Estimates from a network trained on simulations for known or invented materials:

ML-DFT-r2SCAN run on Mn (I-43m), dilute Ti solute finished: enthalpy of solution from the pure element = -0.53 eV